{"compound": "1L-PtS2 on a Sn(101) electrode", "method": "ML-r²SCAN+rVV10", "unrelaxed work of separation [J/m²]": 0.48}
{"compound": "monolayer WS2 on Cu(100)", "method": "ML-r²SCAN+rVV10", "unrelaxed work of separation [J/m²]": 0.95}
{"compound": "1L-GeS on a Cu(100) electrode", "method": "ML-r²SCAN+rVV10", "unrelaxed work of separation [J/m²]": 1.27}
{"compound": "1L-PtSe2 on an Os(10-10) electrode", "method": "ML-r²SCAN+rVV10", "unrelaxed work of separation [J/m²]": 2.44}
{"compound": "1L-PtTe2 on an As(0001) electrode", "method": "ML-r²SCAN+rVV10", "unrelaxed work of separation [J/m²]": 0.30}
{"compound": "1L-SnSe2 on an Al(100) electrode", "method": "ML-r²SCAN+rVV10", "unrelaxed work of separation [J/m²]": 5.86}
{"compound": "1L-SnSe2 on a TaN(100) electrode", "method": "ML-r²SCAN+rVV10", "unrelaxed work of separation [J/m²]": 3.64}
{"compound": "1L-MoTe2 on a Ta(100) electrode", "method": "ML-r²SCAN+rVV10", "unrelaxed work of separation [J/m²]": 1.91}